Surrogate-model predictions

We ran ML-predicted r2SCAN+rVV10 on the hexagonal InN (11-20)/rhombohedral MgPSe3 (0001) interface and found that its work of separation per unit area is 0.38 J m-2. When the hexagonal MoS2 (0001)/orthorhombic Ag3PS4 (100) interface is calculated with ML-predicted r2SCAN+rVV10, the work of separation per unit area is 0.25 J m-2. We ran ML-predicted r2SCAN+rVV10 on Pm-3m SrMg(100) on Pm-3m YPt3(110) and found that its work of separation per unit area is 4.04 J m-2. When the tetragonal MnPd (001)/hexagonal Zr2InN (0001) interface is calculated with ML-predicted r2SCAN+rVV10, the work of separation per unit area is 3.72 J m-2. When the tetragonal TaNi2 (110)/cubic VH2 (111) interface is calculated with ML-predicted r2SCAN+rVV10, the work of separation per unit area is 3.4 J m-2. We ran ML-predicted r2SCAN+rVV10 on Pnma ZrPtGe(001) on Fm-3m VH2(111) and found that its work of separation per unit area is 2.44 J m-2. We ran ML-predicted r2SCAN+rVV10 on the cubic TiIr3 (110)/hexagonal NbB2 (0001) interface and found that its work of separation per unit area is 6.32 J m-2. We ran ML-predicted r2SCAN+rVV10 on the tetragonal Sr2Nb5O9 (001)/cubic BaS (100) interface (remark: this method failed a lab check: work of separation) and found that its work of separation per unit area is 0.65 J m-2. When P42/mnm IrO2(100) on P63/mmc Ru2B3(10-10) is calculated with ML-predicted r2SCAN+rVV10, the work of separation per unit area is 3.6 J m-2. When the trigonal Ta2N (10-10)/orthorhombic Gd3GaO6 (110) interface is calculated with ML-predicted r2SCAN+rVV10 (remark: this method failed a lab check: work of separation), the work of separation per unit area is 2.27 J m-2. When the cubic HfRu (100)/cubic ZnS (110) interface is calculated with ML-predicted r2SCAN+rVV10 (remark: this method failed a lab check: work of separation), the work of separation per unit area is 2.27 J m-2. When the TaN (11-20) [P-62m]/cubic Na (110) interface is calculated with ML-predicted r2SCAN+rVV10, the work of separation per unit area is 1.35 J m-2. We ran ML-predicted r2SCAN+rVV10 on the trigonal Co2AlSi2 (11-20)/tetragonal TaTe4 (100) interface and found that its work of separation per unit area is 0.97 J m-2. When the tetragonal MoSi2 (101)/orthorhombic RbO (011) interface is calculated with ML-predicted r2SCAN+rVV10 (remark: this method failed a lab check: work of separation), the work of separation per unit area is 0.63 J m-2. We ran ML-predicted r2SCAN+rVV10 on In(101) on NaCl(001) (rock salt structure) (remark: this method failed a lab check: a work of adhesion's change between two substrates) and found that its interface separation energy is 0.27 J m-2. We ran ML-predicted r2SCAN+rVV10 on Pbcn Mo2C(010) on P-6m2 ZrTe(10-11) and found that its work of separation per unit area is 3.67 J m-2. When the hexagonal TaB2 (10-12)/cubic TiRu (110) interface is calculated with ML-predicted r2SCAN+rVV10, the work of separation per unit area is 4.49 J m-2. When the cubic Li (111)/orthorhombic PdSi (101) interface is calculated with ML-predicted r2SCAN+rVV10, the work of separation per unit area is 2.3 J m-2. When the cubic HoAs (100)/cubic Al (111) interface is calculated with ML-predicted r2SCAN+rVV10, the work of separation per unit area is 1.17 J m-2. We ran ML-predicted r2SCAN+rVV10 on the orthorhombic Cs2Se3 (110)/rhombohedral KLaTe2 (0001) interface and found that its work of separation per unit area is 0.39 J m-2. We ran ML-predicted r2SCAN+rVV10 on the cubic Al (111)/monoclinic Ni3Sn4 (001) interface and found that its work of separation per unit area is 1.87 J m-2. When P42/mnm TiO2(101) on P63/mmc BaNiO3(10-10) is calculated with ML-predicted r2SCAN+rVV10, the work of separation per unit area is 0.76 J m-2. We ran ML-predicted r2SCAN+rVV10 on P63/mmc Ru(10-11) on P21/m TaSe3(001) and found that its work of separation per unit area is 2.39 J m-2. We ran ML-predicted r2SCAN+rVV10 on Fm-3m Pt(100) on P-4m2 InGaP2(112) [zincblende (110)] (remark: this method failed a lab check: work of separation) and found that its work of separation per unit area is 3.5 J m-2. We ran ML-predicted r2SCAN+rVV10 on the hexagonal SrAg5 (10-10)/tetragonal TaO2 (110) interface and found that its work of separation per unit area is 1.49 J m-2. When the orthorhombic V3B4 (001)/SiO2 (001) [I-42d] interface is calculated with ML-predicted r2SCAN+rVV10 (remark: this method failed a lab check: work of separation), the work of separation per unit area is 2.32 J m-2. We ran ML-predicted r2SCAN+rVV10 on the tetragonal NbP (001)/cubic LuN (100) interface (remark: this method failed a lab check: work of separation) and found that its work of separation per unit area is 4.2 J m-2. We ran ML-predicted r2SCAN+rVV10 on the cubic CuAu3 (110)/tetragonal In (001) interface and found that its work of separation per unit area is 2.27 J m-2. When the hexagonal NbB2 (10-11)/cubic Ni3Ge (110) interface is calculated with ML-predicted r2SCAN+rVV10, the work of separation per unit area is 4.34 J m-2. When the cubic PtIn2 (111)/tetragonal CaO2 (001) interface is calculated with ML-predicted r2SCAN+rVV10 (remark: this method failed a lab check: work of separation), the work of separation per unit area is 0.71 J m-2. We ran ML-predicted r2SCAN+rVV10 on Ir(111) on MoSi2(001) (molybdenum disilicide structure) (remark: this method has passed no lab check, and failed one on pairs that react) and found that its interface separation energy is 4.83 J m-2. When the cubic BaNbO3 (111)/hexagonal Ti2AlN (0001) interface is calculated with ML-predicted r2SCAN+rVV10, the work of separation per unit area is 2.52 J m-2.